Estimates from a network trained on simulations for real and hypothetical materials (not simulated directly)

* LiTlCr2Te5 (space group No. 12): ML-r2SCAN (remark: without LO-TO splitting) highest phonon wavenumber at q = 0 (without LO–TO splitting) 288 cm^-1
* CuAl4O8H3 (space group P-6m2): ML-r2SCAN (remark: without LO-TO splitting) highest phonon wavenumber at q = 0 (without LO–TO splitting) 2148 cm^-1
* Se2H12ClNNa2O8P2 (space group No. 11): ML-r2SCAN+rVV10 (remark: without LO-TO splitting) highest phonon wavenumber at q = 0 (without LO–TO splitting) 3717 cm^-1
* Mg2YIrO6 (space group No. 14): ML-r2SCAN+U (remark: without LO-TO splitting) highest phonon wavenumber at q = 0 (without LO–TO splitting) 731 cm^-1